Surrogate-model predictions

film of cubic K2Te(111) on tetragonal Zr3GeO8(101); ML-predicted r2SCAN+rVV10; work of separation 1.08 J/m²